RuTi/amorphous Al2O3 interface | ML-DFT-r2SCAN (remark: a learned potential made the glass; this method failed a lab check) | effective work function 3.9 eV
crystalline Al3Re/amorphous Al2O3 interface | ML-DFT-r2SCAN (remark: a learned potential made the glass; this method failed a lab check) | effective work function 3.7 eV
NiZn/amorphous HfSiO4 interface, with 4.5 O/nm² at the interface | ML-DFT-r2SCAN (remark: a learned potential made the glass; this method failed a lab check) | effective work function 5.0 eV
Ru3Re/amorphous HfO2 interface | ML-DFT-r2SCAN (remark: a learned potential made the glass; this method failed a lab check) | effective work function 4.3 eV
Pd3Cr/amorphous ZrO2 interface | ML-DFT-r2SCAN (remark: a learned potential made the glass; this method failed a lab check) | effective work function 4.6 eV
In3Ru/amorphous ZrO2 interface, with 2 O/nm² at the interface | ML-DFT-r2SCAN (remark: a learned potential made the glass; this method failed a lab check) | effective work function 4.3 eV
crystalline Ta3ZrN4 on amorphous HfSiO4 with 4.5 O/nm² between them | ML-DFT-r2SCAN (remark: a learned potential made the glass; this method failed a lab check) | effective work function 4.9 eV
crystalline V3TiN4/amorphous HfSiO4 interface | ML-DFT-r2SCAN (remark: a learned potential made the glass; this method failed a lab check) | effective work function 4.2 eV
Ti3Pt on amorphous SiO2 | ML-DFT-r2SCAN (remark: a learned potential made the glass; this method failed a lab check) | effective work function 3.8 eV
AlCu/amorphous HfO2 interface | ML-DFT-r2SCAN (remark: a learned potential made the glass; this method failed a lab check) | effective work function 3.6 eV
BeSn on amorphous Al2O3 with 4.5 O/nm² between them | ML-DFT-r2SCAN (remark: a learned potential made the glass; this method failed a lab check) | effective work function 4.1 eV
largely disordered LaSr on amorphous ZrO2 | ML-DFT-r2SCAN (remark: a learned potential made the glass; this method failed a lab check) | effective work function 3.5 eV
Mo3Pt/amorphous ZrO2 interface | ML-DFT-r2SCAN (remark: a learned potential made the glass; this method failed a lab check) | effective work function 4.2 eV
WTa/amorphous SiO2 interface | ML-DFT-r2SCAN (remark: a learned potential made the glass; this method failed a lab check) | effective work function 4.1 eV
crystalline IrRu/amorphous HfSiO4 interface | ML-DFT-r2SCAN (remark: a learned potential made the glass; this method failed a lab check) | effective work function 5.1 eV
largely disordered RuTl/amorphous HfO2 interface | ML-DFT-r2SCAN (remark: a learned potential made the glass; this method failed a lab check) | effective work function 4.2 eV
crystalline Hf3VN4/amorphous ZrO2 interface | ML-DFT-r2SCAN (remark: a learned potential made the glass; this method failed a lab check) | effective work function 3.5 eV
Sr3W on amorphous ZrO2 | ML-DFT-r2SCAN (remark: a learned potential made the glass; this method failed a lab check) | effective work function 3.5 eV
Mg3Si/amorphous HfO2 interface | ML-DFT-r2SCAN (remark: a learned potential made the glass; this method failed a lab check) | effective work function 3.2 eV
largely disordered LaTi/amorphous ZrO2 interface, with 2 O/nm² at the interface | ML-DFT-r2SCAN (remark: a learned potential made the glass; this method failed a lab check) | effective work function 3.4 eV
CrNi/amorphous SiO2 interface | ML-DFT-r2SCAN (remark: a learned potential made the glass; this method failed a lab check) | effective work function 4.3 eV
Pt3Zr/amorphous ZrO2 interface | ML-DFT-r2SCAN (remark: a learned potential made the glass; this method failed a lab check) | effective work function 4.6 eV
Pt3Tl/amorphous Al2O3 interface | ML-DFT-r2SCAN (remark: a learned potential made the glass; this method failed a lab check) | effective work function 4.7 eV
crystalline WSbC2/amorphous Al2O3 interface | ML-DFT-r2SCAN (remark: a learned potential made the glass; this method failed a lab check) | effective work function 4.4 eV
TlNi on amorphous HfO2 | ML-DFT-r2SCAN (remark: a learned potential made the glass; this method failed a lab check) | effective work function 3.9 eV
Ni3Tc/amorphous HfO2 interface | ML-DFT-r2SCAN (remark: a learned potential made the glass; this method failed a lab check) | effective work function 4.3 eV
crystalline Nb3ZrN4 on amorphous ZrO2 | ML-DFT-r2SCAN (remark: a learned potential made the glass; this method failed a lab check) | effective work function 3.6 eV
La3Ti/amorphous Al2O3 interface | ML-DFT-r2SCAN (remark: a learned potential made the glass; this method failed a lab check) | effective work function 3.4 eV
crystalline Ti3MoN4/amorphous HfO2 interface | ML-DFT-r2SCAN (remark: a learned potential made the glass; this method failed a lab check) | effective work function 3.8 eV
crystalline IrMo/amorphous ZrO2 interface | ML-DFT-r2SCAN (remark: a learned potential made the glass; this method failed a lab check) | effective work function 4.4 eV
crystalline Ta3TiN4 on amorphous ZrO2 | ML-DFT-r2SCAN (remark: a learned potential made the glass; this method failed a lab check) | effective work function 4.0 eV
Mn on amorphous HfO2 with 2 O/nm² between them | ML-DFT-r2SCAN (remark: a learned potential made the glass; this method failed a lab check) | effective work function 4.2 eV